# Values estimated by a neural network for real and hypothetical materials (not first-principles results)

Compound  Functional  Remark  Effective work function [eV]
a-Al2O3/crystalline Si interface, with 7 interfacial O atoms per nm²  ML-r2SCAN  a learned potential made the glass; this method failed a lab check  3.99